Estimated by a model fitted to DFT

1. SiC (P63mc), Bi_C with a neighbouring V_C carrying total charge +2, 4H: ML-r2SCAN migration enthalpy 6.28 eV